ML-PBEsol+U gives ScSnTaO₆ in P4₂nm an ε_ionic of 17.6. ML-r2SCAN and r2SCAN+rVV10 gives MoW₇Se₈S₈ in Pm an ε_ionic of 0.125. ML-r2SCAN and r2SCAN+rVV10 gives K₂SeO₄ in P2/c an ε_ionic of 3.84. ML-r2SCAN+U and HSE06 predicts that Ca₄MnF₁₀ in I4/m has an ε_ionic of 6.9. ML-r²SCAN predicts that Be₃WN₄ in R3 has an ε_ionic of 4.9. ML-r²SCAN predicts that PbC₂Si in I4̄2d has an ε_ionic of 4.20. ML-PBEsol+U gives Ba₂YMoO₆ in P2₁/c an ε_ionic of 29.8. ML-r²SCAN predicts that pyrite-type RuSe₂ has an ε_ionic of 4.8. ML-r2SCAN and r2SCAN+rVV10 gives NaGaI₄ in I4̄ an ε_ionic of 2.03. ML-r²SCAN predicts that MnC4H2N8·6H2O in P-1 has an ε_ionic of 2.38. ML-r2SCAN+U and HSE06 predicts that SrCa₄MgInGaO₁₀ in C2/c has an ε_ionic of 13.1. ML-r²SCAN gives GdSF in P4/nmm an ε_ionic of 11.3.